Rough figures, taken from calculations and perturbed at random.

At the approximate hybrid DFT (HSE06) level, the (0/-1) charge transition level above the VBM for the Pt-O pair (Pt_{Si}–O_{i}) in Si is 1.20 eV.
With approximate hybrid DFT (HSE06), the (+1/0) charge transition level above the VBM for an O dopant on a P site in gallium phosphide (GaP) is 1.77 eV.
According to approximate DFT (r2SCAN), the (+2/+1) charge transition level above the VBM for the Pt-Sb pair (Pt_{Si}–Sb_{Si}) in Si (remark: at or just beyond a band edge in HSE06) equals about -0.61 eV.
Applied to Si on Hf's site in monoclinic HfO2 (P21/c), approximate hybrid DFT (HSE06) gives the (+1/0) charge transition level above the VBM as 0.38 eV.
The approximate DFT (r2SCAN) value of the (0/-1) charge transition level above the VBM for the C-Na pair (C_{O}–Na_{i}) in alpha-quartz SiO2 is about 3.58 eV.
